Surrogate-model predictions

Formula & System & Method & Remark & Transition level below conduction band (+2/+1) [eV] \\
\hline
cuprite Cu$_2$O & nearest-neighbor F$_{O}$–H$_{i}$ pair & ML-estimated HSE06 & shallow levels aren't counted & 1.88 \\